Rough figures, taken from calculations and perturbed at random

formula  case  functional  transition level above valence band (+2/0) [eV]
monoclinic HfO2  Ba_Hf-S_O pair  approximate HSE06  2.82